Surrogate-model predictions

cubic GaSb (100) covered by cubic CoGa (110) by ML-predicted r2SCAN+rVV10 (remark: this method failed a lab check: work of separation) -> ideal work of separation 1.6 J m⁻²
post-perovskite CaPtO3 (011) covered by orthorhombic AuSn4 (001) by ML-predicted r2SCAN+rVV10 (remark: this method failed a lab check: work of separation) -> ideal work of separation 1.9 J m⁻²